Task: estimate the ML-r²SCAN+rVV10 with HSE06 band edges result for orthorhombic Ir3Si4 (100) on orthorhombic lanthanum yttrium oxide (100) (remark: this method failed a lab check).
Answer: E_c − E_F at the interface 2.30 eV

Q: What does ML-r²SCAN+rVV10 with HSE06 band edges give for Fm-3m Rh(111) on Fm-3m LiF(100), fit 2 (remark: this method failed a lab check)?
A: The E_c − E_F at the interface is 5.58 eV.

Task: estimate the ML-r²SCAN+rVV10 with HSE06 band edges result for tantalum nitride (10-11) [P-62m] on low-BaSi2O5 (100) (remark: this method failed a lab check).
Answer: E_c − E_F at the interface 2.05 eV

Q: What does ML-r²SCAN+rVV10 with HSE06 band edges give for cubic HoTl (100) on cubic hafnium oxide (111) (remark: this method failed a lab check; 4f levels left out)?
A: The E_c − E_F at the interface is 0.85 eV.

Task: estimate the ML-r²SCAN+rVV10 with HSE06 band edges result for cubic PdCu3 (111) on trigonal platinum disulfide (0001) (remark: this method failed a lab check).
Answer: E_c − E_F at the interface 0.51 eV

Q: What does ML-r²SCAN+rVV10 with HSE06 band edges give for Im-3m Fe(110) on P42/mnm ZnF2(100) (remark: this method failed a lab check)?
A: The E_c − E_F at the interface is 1.67 eV.

Task: estimate the ML-r²SCAN+rVV10 with HSE06 band edges result for cubic yttrium antimonide (100) on rhombohedral calcium carbonate (10-14), coincidence cell 3 (remark: this method failed a lab check).
Answer: E_c − E_F at the interface 2.77 eV

Task: estimate the ML-r²SCAN+rVV10 with HSE06 band edges result for Cmcm LaRh(010) on P63mc BeO(0001)A (remark: this method failed a lab check).
Answer: E_c − E_F at the interface 4.49 eV

Q: What does ML-r²SCAN+rVV10 with HSE06 band edges give for I4/m Ti5Se4(100) on F-43m ZnS(110) (remark: this method failed a lab check)?
A: The E_c − E_F at the interface is 0.87 eV.

Q: What does ML-r²SCAN+rVV10 with HSE06 band edges give for hexagonal Ta2GaC (0001) on silica (101) [I-42d], coincidence cell 2 (remark: this method failed a lab check)?
A: The E_c − E_F at the interface is 2.76 eV.

Q: What does ML-r²SCAN+rVV10 with HSE06 band edges give for hexagonal terbium (0001) on cubic zirconia (111) (remark: this method failed a lab check; 4f levels left out)?
A: The E_c − E_F at the interface is 0.63 eV.

Q: What does ML-r²SCAN+rVV10 with HSE06 band edges give for cubic ScPt (110) on orthorhombic yttrium fluoride (010) (remark: this method failed a lab check)?
A: The E_c − E_F at the interface is 2.93 eV.

Q: What does ML-r²SCAN+rVV10 with HSE06 band edges give for cubic Laves phase YNi2 (100) on orthorhombic potassium peroxide (111) (remark: this method failed a lab check)?
A: The E_c − E_F at the interface is 1.49 eV.

Task: estimate the ML-r²SCAN+rVV10 with HSE06 band edges result for rhombohedral nickel(II) sulfide (11-20) on orthorhombic indium(I) iodide (111) (remark: this method failed a lab check).
Answer: E_c − E_F at the interface 1.30 eV

Task: estimate the ML-r²SCAN+rVV10 with HSE06 band edges result for α-Tl (10-11) on tetragonal AlGaAs2 (100) [zincblende (110)] (remark: this method failed a lab check).
Answer: E_c − E_F at the interface 1.10 eV

Task: estimate the ML-r²SCAN+rVV10 with HSE06 band edges result for rhombohedral Ti5Al2C3 (0001) on cubic lead telluride (100) (remark: this method failed a lab check).
Answer: E_c − E_F at the interface -0.08 eV

Q: What does ML-r²SCAN+rVV10 with HSE06 band edges give for tetragonal molybdenum disilicide (001) on orthorhombic lanthanum yttrium oxide (100) (remark: this method failed a lab check)?
A: The E_c − E_F at the interface is 2.38 eV.

Task: estimate the ML-r²SCAN+rVV10 with HSE06 band edges result for D019 trititanium aluminide (10-10) on hafnium oxide (011) [Pbca] (remark: this method failed a lab check).
Answer: E_c − E_F at the interface 1.33 eV

Q: What does ML-r²SCAN+rVV10 with HSE06 band edges give for hexagonal SrPd5 (11-21) on cubic lead selenide (100) (remark: this method failed a lab check)?
A: The E_c − E_F at the interface is -0.01 eV.

Q: What does ML-r²SCAN+rVV10 with HSE06 band edges give for monoclinic Pd5B2 (201) on cubic zinc gallate (100) (remark: this method failed a lab check)?
A: The E_c − E_F at the interface is 0.92 eV.

Task: estimate the ML-r²SCAN+rVV10 with HSE06 band edges result for orthorhombic diniobium carbide (100) on SrAg4S3 (010) [Cmcm] (remark: this method failed a lab check).
Answer: E_c − E_F at the interface -0.05 eV

Task: estimate the ML-r²SCAN+rVV10 with HSE06 band edges result for P63/mmc V2GaC(0001) on Fm-3m Mg2Ge(111) (remark: this method failed a lab check).
Answer: E_c − E_F at the interface -0.18 eV

Task: estimate the ML-r²SCAN+rVV10 with HSE06 band edges result for face-centered cubic gold (111) on rhombohedral sodium lutetium sulfide (0001) (remark: this method failed a lab check).
Answer: E_c − E_F at the interface 2.88 eV

Q: What does ML-r²SCAN+rVV10 with HSE06 band edges give for cubic ruthenium aluminide (100) on monoclinic hafnium triselenide (10-1), coincidence cell 3 (remark: this method failed a lab check)?
A: The E_c − E_F at the interface is 0.51 eV.

Q: What does ML-r²SCAN+rVV10 with HSE06 band edges give for Pm-3m Sr3SnO(100) on I-42d MgGeAs2(001), fit 2 (remark: this method failed a lab check)?
A: The E_c − E_F at the interface is 0.84 eV.

Q: What does ML-r²SCAN+rVV10 with HSE06 band edges give for tetragonal iron platinum (100) on hexagonal molybdenum disulfide (0001), coincidence cell 2 (remark: this method failed a lab check)?
A: The E_c − E_F at the interface is 0.56 eV.

Q: What does ML-r²SCAN+rVV10 with HSE06 band edges give for hexagonal AuSn (0001) on tetragonal InGaSb2 (100) [zincblende (110)] (remark: this method failed a lab check)?
A: The E_c − E_F at the interface is 0.08 eV.

Task: estimate the ML-r²SCAN+rVV10 with HSE06 band edges result for Fd-3m YIr2(110) on F-43m ScPdSb(110) (remark: this method failed a lab check).
Answer: E_c − E_F at the interface 0.49 eV

Q: What does ML-r²SCAN+rVV10 with HSE06 band edges give for C2/m Ni3Sn4(001) on Imm2 SrSi6N8(100) (remark: this method failed a lab check)?
A: The E_c − E_F at the interface is 2.13 eV.

Q: What does ML-r²SCAN+rVV10 with HSE06 band edges give for Pnnm CuSe2(010) on I-42d CuInSe2(110) (remark: this method failed a lab check)?
A: The E_c − E_F at the interface is 0.25 eV.

Q: What does ML-r²SCAN+rVV10 with HSE06 band edges give for body-centered cubic niobium (110) on rhombohedral gallium oxide (0001) (remark: this method failed a lab check)?
A: The E_c − E_F at the interface is 0.59 eV.

Q: What does ML-r²SCAN+rVV10 with HSE06 band edges give for hexagonal neodymium (0001) on trigonal SrMg2N2 (10-11) (remark: this method failed a lab check; 4f levels left out)?
A: The E_c − E_F at the interface is 0.83 eV.